1. BeO (10-10) [P63mc] on a RbHoSe2 (0001) [R-3m] substrate: ML-r2SCAN+rVV10 with HSE06 band edges (remark: 4f levels left out) valence band offset of BeO with respect to RbHoSe2 -6.46 eV
2. P21/m HfS3(001) on Immm CsS(011): ML-r2SCAN+rVV10 with HSE06 band edges valence band offset of HfS3 with respect to CsS -1.31 eV
3. TlF (100) [Pbcm] on a Si3N4 (10-10) [P31c] substrate: ML-r2SCAN+rVV10 with HSE06 band edges valence band offset of TlF with respect to Si3N4 -0.62 eV
4. ZnS (111)A [F-43m] on an AlPO4 (0001) [P3121] substrate: ML-r2SCAN+rVV10 with HSE06 band edges valence band offset of ZnS with respect to AlPO4 2.24 eV
5. MnF2 (101) [P42/mnm] on a RuSb2 (110) [Pnnm] substrate, fit 2: ML-r2SCAN+rVV10 with HSE06 band edges valence band offset of MnF2 with respect to RuSb2 -2.07 eV
6. Y2SiO5 (11-1) [C2/c] on a PdS (001) [P42/m] substrate: ML-r2SCAN+rVV10 with HSE06 band edges valence band offset of Y2SiO5 with respect to PdS -2.08 eV
7. P42/mnm GeO2(100) on C2/m Y2Si2O7(110): ML-r2SCAN+rVV10 with HSE06 band edges valence band offset of GeO2 with respect to Y2Si2O7 -0.60 eV
8. PbTe (100) [Fm-3m] on a Gd2O3 (110) [Ia-3] substrate: ML-r2SCAN+rVV10 with HSE06 band edges (remark: 4f levels left out) valence band offset of PbTe with respect to Gd2O3 2.30 eV